Estimates, from a fitted model

Chapter 3 focuses on Sr2Ba3CrO8, with an ML-estimated band gap of 2.75 electron volts.
It is known that In4O8Si has an ML-estimated bandgap of 3.65 eV.
Typical value at room temperature, ML-estimated bandgap of Er2GeLi2S6: 3.63 eV
props['Ag6CdTe4']['ML-estimated bandgap'] = '0.91 eV'
ClOP possesses an ML-estimated band gap of 4.48 electronvolts.
Nb2Tl3Cu0.3Ca0.7Se12 has an ML-estimated band gap of 0.96 eV at room temperature.
In what follows, the ML-estimated bandgap of Pr5As2S9Cl3 is taken as 2.19 eV.
In the case of Br3MoO6Pr3, the room-temperature ML-estimated E_g is 2.72 electron volts.
SrS0.97Te0.03 datasheet
ML-estimated band gap energy (typ.): 4.08 electron volts
This thesis concerns EuAl1.9In0.1S4, which has an ML-estimated band gap of 2.80 eV.
Hi all, just a reminder that the ML-estimated band gap of K0.8Na0.2BiP2S6 is 2.23 eV.
The ML-estimated forbidden gap of CuSb2Se4 is 0.9 eV.
Na1.97K0.03C2O4 is known to have a room-temperature ML-estimated energy gap of 3.95 eV.
Cd0.27Hg3.73Te4    ML-estimated band gap energy    0.02 electron volts
The ML-estimated band gap of Sn0.1Ca0.9Te (room temperature) is 2.3 electron volts.
In contrast, Ca2.06Sr0.94MoN4 has an ML-estimated bandgap of 2.4 eV.